| Formula | Space group | Theory | Conduction-band spin-splitting coefficient α [eV Å] |
|---|---|---|---|
| Si<sub>2</sub>Hg<sub>9</sub>S<sub>3</sub>O<sub>22</sub> | P-1, #2 | ML-r2SCAN+SOC | 0.0000 |